Estimates for ideal, clean interfaces

* YB6 (110) [Pm-3m]/BaTiO3 (100) [P4mm] stack: ML-predicted r²SCAN+rVV10 (remark: this method failed a lab check: work of separation) work of separation 2.2 J/m²
* YSi2 (10-11) [P6/mmm]/RbO (011) [Immm] stack: ML-predicted r²SCAN+rVV10 (remark: this method failed a lab check: work of separation) work of separation 0.4 J/m²
* TmTl (111) [Pm-3m]/BaCO3 (100) [Pnma] stack: ML-predicted r²SCAN+rVV10 (remark: this method failed a lab check: work of separation) work of separation 1.3 J/m²
* P63/mcm Hf5Si3(0001) on I4122 CdAs2(100): ML-predicted r²SCAN+rVV10 (remark: this method failed a lab check: work of separation) work of separation 3 J/m²
* Pm-3m YbIn(110) on F-43m ZnS(110): ML-predicted r²SCAN+rVV10 (remark: this method failed a lab check: work of separation) work of separation 1.4 J/m²
* I-42m Ag2ZnSnS4(103) on I-42d CuInSe2(101): ML-predicted r²SCAN+rVV10 work of separation 0.7 J/m²
* NbIr3 (100) [Pm-3m]/CaCd2Sb2 (0001) [P-3m1] stack: ML-predicted r²SCAN+rVV10 (remark: this method failed a lab check: work of separation) work of separation 2.7 J/m²
* NbB2 (0001) [P6/mmm]/ZrNi3 (10-11) [P63/mmc] stack: ML-predicted r²SCAN+rVV10 work of separation 5.4 J/m²
* Ti5Al2C3 (0001) [R-3m]/Ni3Sn4 (20-1) [C2/m] stack: ML-predicted r²SCAN+rVV10 work of separation 3.6 J/m²
* GaS (0001) [P63/mmc]/AlN (0001)B [P63mc] stack: ML-predicted r²SCAN+rVV10 work of separation 0.7 J/m²
* RuO2 (110) (rutile structure)–Tl (0001) interface: ML-predicted r²SCAN+rVV10 (remark: this method has passed no lab check, and failed one on pairs that react) work of separation 1.4 J/m²
* R-3m RbTmO2(10-11) on Pnma PrScO3(100): ML-predicted r²SCAN+rVV10 work of separation 1.3 J/m²
* Pm-3m LaB6(111) on Fm-3m ThSe(100): ML-predicted r²SCAN+rVV10 work of separation 1.4 J/m²
* Rh (100) [Fm-3m]/Ti2GaC (0001) [P63/mmc] stack: ML-predicted r²SCAN+rVV10 work of separation 6.4 J/m²
* I4/mmm HfH2(112) on Pnma SrY2O4(001): ML-predicted r²SCAN+rVV10 (remark: this method failed a lab check: work of separation) work of separation 1.7 J/m²
* Ir4Si5 (10-1) [P21/m]/Nb6C5 (110) [C2/m] stack: ML-predicted r²SCAN+rVV10 work of separation 3.5 J/m²
* SrMoO4 (001) (scheelite structure)–Ga (010) interface: ML-predicted r²SCAN+rVV10 (remark: this method failed a lab check: a work of adhesion's change between two substrates) work of separation 0.3 J/m²
* Pm-3m Ti3AlN(111) on I4/mcm Zr2Ni(110): ML-predicted r²SCAN+rVV10 work of separation 3.8 J/m²
* Co (111) [Fm-3m]/Ti3SiC2 (0001) [P63/mmc] stack: ML-predicted r²SCAN+rVV10 work of separation 5 J/m²
* Ba3SnO (100) [Pm-3m]/Au (100) [Fm-3m] stack: ML-predicted r²SCAN+rVV10 work of separation 2 J/m²
* PaN (100) [Fm-3m]/AgSbF6 (100) [Ia-3] stack: ML-predicted r²SCAN+rVV10 (remark: this method failed a lab check: work of separation) work of separation 5.6 J/m²
* TiW (100) [Fd-3m] [bcc (100)]/RuO2 (101) [P42/mnm] stack: ML-predicted r²SCAN+rVV10 work of separation 5.1 J/m²
* Sn(100) on PtCoO2(01−12) (delafossite structure): ML-predicted r²SCAN+rVV10 (remark: this method has passed no lab check, and failed one on pairs that react) work of separation 1.5 J/m²
* Fd-3m ZrMo2(111) on Fm-3m Cu(111): ML-predicted r²SCAN+rVV10 work of separation 4 J/m²
* Pnma Ir2Si(010) on Fd-3m LiGa(110): ML-predicted r²SCAN+rVV10 work of separation 3.2 J/m²
* FeNi3 (110) [Pm-3m]/Si2N2O (110) [Cmc21] stack: ML-predicted r²SCAN+rVV10 (remark: this method failed a lab check: work of separation) work of separation 2.2 J/m²
* Al-terminated Nb2AlC (0001) (211 MAX structure)–Hf (0001) interface: ML-predicted r²SCAN+rVV10 (remark: this method has passed no lab check, and failed one on pairs that react) work of separation 3.8 J/m²
* MnF2 (100) [P42/mnm]/Cs2HgO2 (001) [I4/mmm] stack: ML-predicted r²SCAN+rVV10 work of separation 0.3 J/m²
* P21/m Pt6Si5(001) on Cmcm ZrTe5(010): ML-predicted r²SCAN+rVV10 work of separation 0.8 J/m²
* Pt3Si (10-1) [C2/m]/CdTe (110) [F-43m] stack: ML-predicted r²SCAN+rVV10 (remark: this method failed a lab check: work of separation) work of separation 1.2 J/m²
* Ibam Ti6Ge5(110) on Pm-3m NdCd(111): ML-predicted r²SCAN+rVV10 work of separation 2.6 J/m²
* Fm-3m LiCl(100) on Fm-3m Cs2TeBr6(100): ML-predicted r²SCAN+rVV10 work of separation 0.2 J/m²